Values estimated by a neural network for materials that may not exist (not calculations)

Y$_2$O$_3$–Bi$_2$O$_3$ glass (57 mol% Y$_2$O$_3$, 43 mol% Bi$_2$O$_3$) by ML-r²SCAN with HSE06's shift (remark: a learned potential made the glass; this method failed a lab check) => predicted Tauc gap 3.4 eV
ZnO–HfO$_2$–ZrO$_2$ glass (45 mol% ZnO, 28 mol% HfO$_2$, 27 mol% ZrO$_2$) by ML-r²SCAN with HSE06's shift (remark: a learned potential made the glass; this method failed a lab check) => predicted Tauc gap 4.7 eV